Estimates for ideal, clean interfaces

With ML-r2SCAN+rVV10, we obtain for Cmcm CaAg(001) on Fm-3m Ag(100) a work of separation of 1.95 J/m².
With ML-r2SCAN+rVV10, we obtain for K<sub>3</sub>P(10-10) grown on BaF<sub>2</sub>(111) a work of separation of 0.23 J/m².
Calculations on CdSnAs<sub>2</sub>(100) grown on Rh<sub>2</sub>S<sub>3</sub>(100) with ML-r2SCAN+rVV10 yield a work of separation of 0.92 J/m².
With ML-r2SCAN+rVV10, we obtain for Al(111) in contact with Pd-terminated delafossite-type PdCoO<sub>2</sub>(0001) (remark: this method has passed no lab check, and failed one on pairs that react) a work of separation of 5.27 J/m².
Calculations on LiTl(100) grown on Cr<sub>2</sub>O<sub>3</sub>(10-11) with ML-r2SCAN+rVV10 (remark: this method failed a lab check: work of separation) yield a work of separation of 2.27 J/m².
Calculations on CoGa<sub>3</sub>(111) grown on Cd(0001) with ML-r2SCAN+rVV10 yield a work of separation of 1.37 J/m².
With ML-r2SCAN+rVV10, we obtain for LiC(101) grown on RbBr(100) a work of separation of 0.27 J/m².
With ML-r2SCAN+rVV10, we obtain for Zr(0001) grown on Ag<sub>3</sub>PS<sub>4</sub>(010) (remark: this method failed a lab check: work of separation) a work of separation of 3.23 J/m².
With ML-r2SCAN+rVV10, we obtain for Ru<sub>5</sub>Si<sub>3</sub>(010) grown on LuS(100) a work of separation of 2.42 J/m².
Calculations on Cr<sub>3</sub>C<sub>2</sub>(001) grown on ThOS(001) with ML-r2SCAN+rVV10 (remark: this method failed a lab check: work of separation) yield a work of separation of 2.07 J/m².
With ML-r2SCAN+rVV10, we obtain for Im-3m Nb(110) on F-43m AlP(110) (remark: this method failed a lab check: work of separation) a work of separation of 2.71 J/m².
Calculations on LuMg(100) grown on CoGe(110) with ML-r2SCAN+rVV10 yield a work of separation of 3.58 J/m².
Calculations on Rh(111) grown on LaPb<sub>3</sub>(111) with ML-r2SCAN+rVV10 yield a work of separation of 2.96 J/m².
Calculations on P63mc CdBr2(0001) on I4/mcm TlInSe2(100) with ML-r2SCAN+rVV10 yield a work of separation of 0.18 J/m².
With ML-r2SCAN+rVV10, we obtain for DyH<sub>2</sub>(111) grown on YCu<sub>5</sub>(0001) a work of separation of 2.07 J/m².
With ML-r2SCAN+rVV10, we obtain for MgAu(110) grown on NdTe(100) a work of separation of 1.02 J/m².
Calculations on MgCl<sub>2</sub>(0001) grown on AuI(001) with ML-r2SCAN+rVV10 yield a work of separation of 0.17 J/m².
With ML-r2SCAN+rVV10, we obtain for Bi<sub>2</sub>GeO<sub>5</sub>(100) grown on BeSe(110) a work of separation of 1.21 J/m².
Calculations on Cs<sub>2</sub>P<sub>3</sub>(100) grown on tetragonal ZrO<sub>2</sub>(100) with ML-r2SCAN+rVV10 yield a work of separation of 0.58 J/m².
Calculations on CaGeN<sub>2</sub>(101) grown on MgO<sub>2</sub>H<sub>2</sub>(0001) with ML-r2SCAN+rVV10 yield a work of separation of 1.27 J/m².
Calculations on Sn(101) grown on YCuS<sub>2</sub>(001) with ML-r2SCAN+rVV10 (remark: this method failed a lab check: work of separation) yield a work of separation of 0.52 J/m².
Calculations on R-3m PdCoO2(0001) on P63/mmc Ti3AlC2(0001) with ML-r2SCAN+rVV10 yield a work of separation of 7.03 J/m².
With ML-r2SCAN+rVV10, we obtain for Zr<sub>5</sub>Te<sub>6</sub>(10-10) grown on NiAs(10-11) a work of separation of 1.57 J/m².
Calculations on P-3m1 HfTe2(0001) on R-3m RbErO2(0001) with ML-r2SCAN+rVV10 (remark: this method failed a lab check: work of separation) yield a work of separation of 0.33 J/m².